Machine-learning estimates, not calculations

* IrO2(100)/In(110) interface: estimated r2SCAN+rVV10 work of separation W_sep 2.47 J m⁻²
* Pm-3m NiAl(111) on R-3m NaHF2(01-12): estimated r2SCAN+rVV10 (remark: this method failed a lab check: work of separation) work of separation W_sep 0.77 J m⁻²
* Rh(111)/CaTe(100) interface: estimated r2SCAN+rVV10 (remark: this method failed a lab check: work of separation) work of separation W_sep 1.6 J m⁻²
* PdCoO2(01-12)/ThSe(100) interface: estimated r2SCAN+rVV10 work of separation W_sep 2.83 J m⁻²